Machine-learning estimates, not calculations

monoclinic HfO₂, N–Ca defect pair (Nᵢ–Ca_Hf) by ML-estimated HSE06 (remark: shallow levels aren't counted) => transition level above valence band (-1/-3) 3.22 eV
theta-Al₂O₃ (C2/m), Sn–C defect pair (Sn_Al–C_O) by ML-predicted HSE06 (remark: shallow levels aren't counted) => transition level above valence band (+5/+4) 0.77 eV